crystal & symmetry & theory & remark & result \\
\hline
Sn3GeS4 & Pm & ML-HSE & - & predicted VBM–CBM gap 1.27 eV \\
tetragonal LuPO4(100) covered by tetragonal MnIr(110) & - & ML-r2SCAN+rVV10 & this method failed a lab check & work of separation (WoS) 1.16 J m-2 \\
ScNi2/GaP(110) Schottky junction & - & ML-r²SCAN & - & γ_int -0.04 J m-2 \\
Al81Mo16C3 metallic glass (mass density 2.200 g cm⁻³) & - & ML-r2SCAN+rVV10 & a learned potential made the glass & Young's modulus 124 GPa \\